Output of a DFT surrogate for materials that may not exist (not first-principles results)

ML-HSE06 + spin-orbit coupling run on In0.25Al0.1875Ga0.5625As/Zn0.625Cd0.375S0.5625Se0.4375 on GaAs(001) (remark: this method failed a lab check) finished: valence-band edge of In0.25Al0.1875Ga0.5625As above that of Zn0.625Cd0.375S0.5625Se0.4375 = 1.2 eV